Estimates for ideal, clean interfaces

[ML-estimated r2SCAN+rVV10] film of TaS2(0001) on MgSiAs2(110) (remark: this method failed a lab check: work of separation): work of separation = 0.53 J/m²